Properties predicted by machine learning for possibly hypothetical materials (not calculations)

With ML-HSE06, we obtain for ZrGe3BiPd14 (Cmmm) an estimated band gap E$_{g}$ of 0.0 eV.